Estimates, from a fitted model

# ML-estimated band gap [electron-volts]; ML-estimated formation enthalpy [eV/atom]; ML-estimated thermal conductivity [W/(cm K)]; ML-estimated dielectric constant ε_∞; ML-estimated shear modulus [gigapascals]
CaZrO0.16S2.84 is 2.20 -2.11 0.0153 7.3 39
Na2Zn(SiSe3)2 is 2.96 -0.88 0.0093 4.89 12
Rb3Sb1.1Bi0.9Br9 is 2.33 -1.26 0.00281 4.34 7.1
Er(InSe2)3 is 1.18 -0.99 0.0072 8.1 19
Er0.05Tm0.95H3O3 is 5.66 -2.11 0.0260 3.21 36
Pr3W(IO2)3 is 2.67 -2.75 0.0122 4.89 31
Sn0.92Ge0.08O2 is 3.84 -1.97 0.410 3.98 100
AlErS3 is 3.21 -1.84 0.0154 5.8 33